Si(001) contacted by ZrB12, with Mo segregation by ML-r2SCAN -> energy per unit interface area 1.06 J m-2